| Formula | Symmetry | Theory | Result |
|---|---|---|---|
| ZrTi2O6 | C2/m | ML-r²SCAN | hole mass 2.0 m_e |
| Li2Ba2HfS5 | C2/m | ML-r²SCAN | electronic permittivity 5.5 |